Machine-learning estimates.

ML-r²SCAN predicts that Pt₂SiZr₃ in Pnma, #62 has an estimated electronic band gap of 0.00 eV. ML-r²SCAN gives MgScZn₃ in P2₁/m, #11 an estimated electronic band gap of 0.00 eV. ML-r²SCAN predicts that CuGa₅La in P4/mmm, #123 has an estimated electronic band gap of 0.00 eV. ML-r²SCAN gives Au₂IrSi in P6₃/mmc, #194 an estimated electronic band gap of 0.00 eV. ML-r²SCAN predicts that ordered Sr₂Al₀.₂₅Ga₀.₇₅PdN in I4̄m2, #119 has an estimated electronic band gap of 0.00 eV. ML-r²SCAN predicts that BiKO₆SrTe in P1̄, #2 has an estimated electronic band gap of 2.17 eV. ML-r²SCAN gives As₅Cd₄In₂K₂Sb₄Th₇ in P4/mbm, #127 an estimated electronic band gap of 0.00 eV. ML-r²SCAN predicts that Ga₅La₃NiPt₇Sr in C2/m, #12 has an estimated electronic band gap of 0.00 eV. ML-r²SCAN predicts that AlF₁₂Rb₃Sc₂ in P1̄, #2 has an estimated electronic band gap of 7.17 eV. ML-r2SCAN+U predicts that GaH₂MnO₆P in P3₁21, #152 has an estimated electronic band gap of 3.50 eV. ML-r2SCAN0 gives Ac4GeTe4 in C2/m an estimated electronic band gap of 1.38 eV. ML-r2SCAN+rVV10 predicts that ordered AgAlTe₀.₅S₁.₅ in C2, #5 has an estimated electronic band gap of 2.07 eV.